Output of a DFT surrogate for materials that may not exist (not simulated directly)

When TlSnCrF₆ (Cm) is calculated with ML-r2SCAN+U, the m_h* is 4.4 mₑ.
We ran ML-r2SCAN+rVV10 on C₁₃H₁₁ClO₄ (P1̄) and found that its m_h* is 8.4 mₑ.
We ran ML-r2SCAN+U+rVV10 on Na₂MnSnBr₆ (Fm3̄m) and found that its m_h* is 1.08 mₑ.
When HfTa4SiO14 (Cm) is calculated with ML-r2SCAN+rVV10, the m_h* is 3.9 mₑ.
When silver phosphate (Pmn2₁) is calculated with ML-r2SCAN, the m_h* is 2.15 mₑ.
We ran ML-r2SCAN on Zn₄Co₂BrO₆F (P4mm) and found that its m_h* is 1.51 mₑ.
When Ba₂LaMoO₆ (C2/m) is calculated with ML-r2SCAN+U, the m_h* is 5.8 mₑ.
When Ag₈SnP₈S₂₆ (Pmn2₁) is calculated with ML-r2SCAN, the m_h* is 2.67 mₑ.